Estimates, from a fitted model

For each compound: ML-estimated band gap energy [eV]; ML-estimated melting temperature T_m [K]; ML-estimated thermal conductivity [W/m·K]; ML-estimated compression modulus [GPa]; ML-estimated Young's modulus [GPa]
Y6Tl2Cr2Se4S9: 1.19 1600 0.92 60 79
Ag5AlS4: 1.80 1200 0.325 54 40.1
NiGa1.9Er0.1S4: 1.48 1400 4.32 43 65
MnO1.2Cl0.8: 1.98 1100 3.28 41 58
H8C2SeN4Cl2O2: 4.19 390 1.21 13 16.4
Nd0.6Tb0.4VO4 (I41/amd): 3.50 2000 6.4 120 122
Au1.11Ag0.89ZnSnS4: 1.53 1200 0.82 57 52
Br9CsFe3Mg: 3.20 820 0.81 17 21.8
NiTe0.98S0.02O3: 3.24 1300 2.73 100 136
SiSe1.75S0.25: 2.04 860 2.80 15 19.2
Si0.05Ge0.95P: 1.06 950 10.4 38 71
HfMo2O7.36Te0.64: 2.13 1300 2.36 55 70
Cs2Sm2FeSn3O11: 2.42 1700 1.84 120 133
TlGdZnSe3: 2.00 1300 0.74 35 49.7
Ba3Sb0.5P0.5N: 1.05 1400 0.97 33 42.3
InSiAgSe4: 2.17 1100 0.75 37 44.7
Dy4Se3O4: 1.81 1900 3.23 90 101
Be0.85Sb0.15: 0.87 1600 29.3 90 185
Zn0.83Sb0.17O: 3.17 1600 2.93 120 106
NaB3P2S9.99Ge0.01: 3.34 740 2.28 19 28.1
AlSnBiSe4 (Pnma): 1.04 1000 0.67 28 40.8
Li4.9Ga0.1TeO6: 4.53 1400 3.16 90 130
Ta2Bi2PbO9: 3.21 1500 1.32 110 159
CsTi0.12W1.88O6: 3.14 1300 1.79 80 110